Machine-learning estimates, not calculations

Crystal	Method	Remark	Interfacial cleavage energy [J/m^2]
Li(110)–V-terminated SrVO3(001) interface	surrogate r²SCAN+rVV10	this method has passed no lab check, and failed one on pairs that react	2.18